Estimated by a model fitted to DFT

When a gallium arsenide (110)/CaGeN2 (110) stack is calculated with estimated r²SCAN+rVV10, the work per unit area to separate the interface into two free surfaces is 0.7 J m-2.
When a Ti2InN (0001)/cadmium telluride (110) stack is calculated with estimated r²SCAN+rVV10 (remark: this method failed a lab check: work of separation), the work per unit area to separate the interface into two free surfaces is 2.2 J m-2.
When a Li2AgSb (110)/Ga2AsP (100) [zincblende (110)] stack is calculated with estimated r²SCAN+rVV10, the work per unit area to separate the interface into two free surfaces is 0.9 J m-2.
We ran estimated r²SCAN+rVV10 on Pm-3m Ba3SnO(100) on Fm-3m Ni(100) and found that its work per unit area to separate the interface into two free surfaces is 2.3 J m-2.
We ran estimated r²SCAN+rVV10 on a CuBS2 (101)/cubic carbon (111) stack and found that its work per unit area to separate the interface into two free surfaces is 2.5 J m-2.
When a TaRu (110)/tungsten carbide (10-11) stack is calculated with estimated r²SCAN+rVV10, the work per unit area to separate the interface into two free surfaces is 5.4 J m-2.
We ran estimated r²SCAN+rVV10 on a niobium-tin (110)/Mo3B2 (110) stack and found that its work per unit area to separate the interface into two free surfaces is 6.2 J m-2.
When a gold (110)/zinc germanium arsenide (101) stack is calculated with estimated r²SCAN+rVV10 (remark: this method failed a lab check: work of separation), the work per unit area to separate the interface into two free surfaces is 1.4 J m-2.